Estimates, from a fitted model

For each compound: ML-estimated Debye temperature [K]; ML-estimated formation enthalpy [eV/atom]; ML-estimated melting temperature T_m [K]
europium palladium boride EuPd4B12: 484, -0.33, 1935
MgPtBi intermetallic: 207, -0.52, 1219
Zn0.8Cd0.2: 281, -0.01, 622
AsSe9Tl2Yb2: 153, -0.77, 923
strontium vanadium iron oxide SrV3Fe3O12: 471, -2.31, 1540
Mo2Sb: 326, -0.03, 1758
lanthanum tin phosphide LaSnP3: 297, -0.79, 1259
HfPRh: 379, -1.30, 2266